Estimated by a model fitted to DFT

Fm-3m LaMg3(100) on Pm-3m YMg(110) by ML-predicted r2SCAN+rVV10 → interface separation energy 1.5 J/m^2
P4/nmm LaCuOSe(102) on P42/mnm MnO2(100) by ML-predicted r2SCAN+rVV10 → interface separation energy 1 J/m^2
L12 Ni<sub>3</sub>Si(110) deposited on rhombohedral Tl<sub>2</sub>O(0001) by ML-predicted r2SCAN+rVV10 (remark: this method failed a lab check: work of separation) → interface separation energy 1.7 J/m^2
R-3 Mo3Te4(10-11) on Cmcm ScSi(001) by ML-predicted r2SCAN+rVV10 → interface separation energy 1.2 J/m^2
Cd(0001) deposited on VSi<sub>2</sub>(11−21) by ML-predicted r2SCAN+rVV10 (remark: this method has passed no lab check, and failed one on pairs that react) → work of interfacial separation per unit area 1.4 J/m^2
fluorite-type HgF<sub>2</sub>(110) deposited on orthorhombic SrSnO<sub>3</sub>(010) by ML-predicted r2SCAN+rVV10 → interface separation energy 1.6 J/m^2
L21 Co<sub>2</sub>FeAl(111) deposited on cubic Li<sub>2</sub>S(111) by ML-predicted r2SCAN+rVV10 (remark: this method failed a lab check: work of separation) → interface separation energy 1.7 J/m^2
Fm-3m Mg2Si(110) on Fm-3m BaSe(100) by ML-predicted r2SCAN+rVV10 → interface separation energy 0.5 J/m^2